Estimates, from a fitted model

Columns: ML-estimated band gap [electronvolts]; ML-estimated bulk modulus [gigapascals]; ML-estimated θ_D [K]
Tb0.56Zr1.44O2.28N0.66, 2.56, 179, 477
F2, 6.13, 4.01, 157
Cs1.9Rb0.1SeBr4I2, 1.78, 13.1, 115
Ga0.615Cu0.5525Ag0.0975Ge0.375S2, 2.38, 62, 316
Nd2TiNiO6, 2.45, 168, 480
Zn3PtO4, 2.06, 166, 360
Al0.38CuIn0.62Se2, 1.47, 62, 238
Fe1.88Cu0.12O3, 2.19, 198, 559
Tl1.6Ag0.4S, 1.08, 21.9, 115
Tb0.96Fe0.04BO3 (Pnma), 3.58, 156, 515
K0.6Rb1.4CdBr4, 4.10, 13.9, 131
LiBr0.2I0.8, 5.91, 20.7, 203
NaH2BrO, 5.78, 20.8, 257
Er3Mg0.5SiS6.39Se0.61, 2.63, 74, 293
Cd0.8Cu1.2O (Pn-3m), 1.54, 104, 235
GaSb0.84As0.16, 0.64, 60, 279
Ga1.92Al0.08O3, 5.04, 186, 564
Na2MgI4, 4.63, 16.5, 153
Tl4V2S11, 1.52, 23.9, 165
Na0.7Li0.3F, 11.33, 52, 520
Se3SiTl2, 1.74, 21.1, 127
Sn0.3In0.7Bi2Te4, 0.28, 35.5, 150
Li2PO3F (Ibam), 8.26, 48.5, 523
Mn0.26Zn0.74GeN2, 2.85, 170, 535
Ba0.16Sr1.84ZnMoO6, 2.73, 135, 380
Cd3As1.1P0.9, 0.19, 60, 202
Ba2.94Ta2Ti0.06Se9, 1.43, 35.5, 165
BaY2S3.85Pd0.15, 2.42, 65, 295
CsPbI2.48Br0.52, 1.94, 12.8, 107
KHSiO2.85S0.15, 6.13, 39.6, 396
Cu0.9Cd0.1O, 1.35, 132, 336
ZnC2(SN)2, 4.17, 14.4, 224